Output of a DFT surrogate (not simulated directly):

We ran ML-r²SCAN with HSE06 band edges on the point defect V_{H} in orthorhombic C14H9CuN6S (Ama2) (growth conditions most conducive to defect formation) (remark: further charges may be stable) and found that its formation energy with Fermi level in mid gap is 1.2 eV.

When In7BP8 (F-43m) is calculated with ML-r²SCAN+rVV10, the estimated band gap is 0.9 eV.